Machine-learning estimates, not calculations

ML-predicted r2SCAN+rVV10 predicts that RuSi(110) [P213] with a PtSe2(0001) [P-3m1] overlayer (remark: this method failed a lab check: work of separation) has an interfacial work of separation of 0.97 J m⁻².

ML-predicted r2SCAN+rVV10 gives PdCu3(111) [Pm-3m] with a ZrRu(111) [Pm-3m] overlayer an interfacial work of separation of 3.76 J m⁻².

ML-predicted r2SCAN+rVV10 gives Fd-3m HfW2(100) on F-43m ZnTe(100) (remark: this method failed a lab check: work of separation) an interfacial work of separation of 2.39 J m⁻².

ML-predicted r2SCAN+rVV10 predicts that V(110) on VSi2(11−21) (C40 structure) (remark: this method has passed no lab check, and failed one on pairs that react) has an interfacial work of separation of 4.59 J m⁻².

ML-predicted r2SCAN+rVV10 predicts that Ga2O3(100) [C2/m] with a KrF2(101) [I4/mmm] overlayer has an interfacial work of separation of 0.23 J m⁻².

ML-predicted r2SCAN+rVV10 gives MgF2(110) [P42/mnm] with a Cu2ZnSiS4(110) [Pmn21] overlayer an interfacial work of separation of 0.25 J m⁻².

ML-predicted r2SCAN+rVV10 predicts that Sc2C(01-11) [P-3m1] with a Ni(111) [Fm-3m] overlayer has an interfacial work of separation of 3.36 J m⁻².

ML-predicted r2SCAN+rVV10 predicts that Si3Ge(112) [P-4m2] [diamond structure (110)] with a MgSc2S4(110) [Fd-3m] overlayer has an interfacial work of separation of 1.27 J m⁻².